CrAmTeO6 (space group C2/c) by ML-r2SCAN+U and PBEsol+U → intensity of the strongest IR band 1256 km/mol
CdZnTeSe (space group No. 160) by ML-r2SCAN+rVV10 and r2SCAN → intensity of the strongest IR band 247 km/mol
Gd2O2Se (space group No. 164) by ML-r2SCAN meta-GGA → intensity of the strongest IR band 2077 km/mol
Ag2LaO2F (space group Cmcm) by ML-r2SCAN meta-GGA → intensity of the strongest IR band 883 km/mol
Ba2HfZrN4 (space group No. 99) by ML-r2SCAN meta-GGA → intensity of the strongest IR band 5456 km/mol
Bi4Mg(P2O7)4 (space group No. 1) by ML-r2SCAN meta-GGA → intensity of the strongest IR band 4416 km/mol
CaY2Te4 (space group Pnma) by ML-r2SCAN+rVV10 and r2SCAN → intensity of the strongest IR band 526 km/mol
Ag2CrAlS4 (space group No. 82) by ML-r2SCAN meta-GGA → intensity of the strongest IR band 991 km/mol
Na5Se2I (space group I4/mcm) by ML-r2SCAN+rVV10 and r2SCAN → intensity of the strongest IR band 281 km/mol
Y6MgSn2S14 (space group P3) by ML-r2SCAN meta-GGA → intensity of the strongest IR band 1915 km/mol
MgZn3O4 (space group No. 221) by ML-r2SCAN+rVV10 and r2SCAN → intensity of the strongest IR band 2899 km/mol
DyCr(BO3)2 (space group No. 148) by ML-r2SCAN+U and HSE06 → intensity of the strongest IR band 5769 km/mol
Ca3Al3P5 (space group No. 2) by ML-r2SCAN meta-GGA → intensity of the strongest IR band 920 km/mol
Lu2Al2Tl3AgO8 (space group No. 72) by ML-r2SCAN meta-GGA → intensity of the strongest IR band 2075 km/mol
Mg2CdBa2Se5 (space group No. 44) by ML-r2SCAN+rVV10 and r2SCAN → intensity of the strongest IR band 419 km/mol
Sr(BrO3)2 (space group No. 4) by ML-r2SCAN+rVV10 and r2SCAN → intensity of the strongest IR band 699 km/mol